ML estimates for known or invented materials (not simulated directly)

Q: What does ML-r²SCAN give for TiZr₂Hf₁₉Ge₂C₃ (R3̄, rhombohedral)?
A: The reflectance (650 nm) is 53.7 %.